Formula, Theory, Remark, Predicted gap without tail states [eV]
"amorphous Si–As–Se (18 at.% Si, 5 at.% As and 77 at.% Se)", ML-r2SCAN+D3, a learned potential made the glass, 1.92